Surrogate-model predictions

Task: estimate the ML-predicted r2SCAN+rVV10 result for the cubic Cu3TaS4(100)/tetragonal Cu2HgGeS4(001) interface.
Answer: work of separation 0.96 J/m²

Q: What does ML-predicted r2SCAN+rVV10 give for the cubic ErSb(100)/orthorhombic IrSi(101) interface?
A: The work of separation is 1.77 J/m².

Q: What does ML-predicted r2SCAN+rVV10 give for the rhombohedral Y6WO12(10-11)/MoSi2-type OsAl2(001) interface?
A: The work of separation is 1.95 J/m².

Task: estimate the ML-predicted r2SCAN+rVV10 result for the tetragonal Nb5Si3(100)/cubic Sr3SnO(100) interface.
Answer: work of separation 2.07 J/m²

Task: estimate the ML-predicted r2SCAN+rVV10 result for the cubic V3Si(111)/monoclinic ZnWO4(110) interface (remark: this method failed a lab check: work of separation).
Answer: work of separation 3.36 J/m²

Task: estimate the ML-predicted r2SCAN+rVV10 result for the tetragonal Zr3Ge(100)/tetragonal Zr5Te4(100) interface.
Answer: work of separation 1.62 J/m²

Task: estimate the ML-predicted r2SCAN+rVV10 result for the rhombohedral PdCoO2(0001)/orthorhombic InBr(010) interface (remark: this method failed a lab check: work of separation).
Answer: work of separation 1.98 J/m²

Task: estimate the ML-predicted r2SCAN+rVV10 result for the hexagonal Hf3Al3C5(0001)/TiO2(112) [I4_1/amd] interface (remark: this method failed a lab check: work of separation).
Answer: work of separation 2.57 J/m²

Q: What does ML-predicted r2SCAN+rVV10 give for the hexagonal Zr(10-11)/fcc Al(111) interface?
A: The work of separation is 3.08 J/m².

Task: estimate the ML-predicted r2SCAN+rVV10 result for Cu(111) deposited on C-terminated Ti3AlC(001) (antiperovskite structure) (remark: this method has passed no lab check, and failed one on pairs that react).
Answer: work of separation 2.84 J/m²

Q: What does ML-predicted r2SCAN+rVV10 give for the CrB-type NiB(111)/cubic LaPd3(100) interface?
A: The work of separation is 3.21 J/m².

Q: What does ML-predicted r2SCAN+rVV10 give for the fcc Al(100)/cubic CdSe(110) interface (remark: this method failed a lab check: work of separation)?
A: The work of separation is 0.63 J/m².